Estimates for ideal, clean interfaces

formula & functional & remark & work of separation [J/m^2] \\
\hline
P4/nmm CuMnAs(100) on P4mm PbTiO3(100) & surrogate r2SCAN+rVV10 & this method failed a lab check: work of separation & 1.34 \\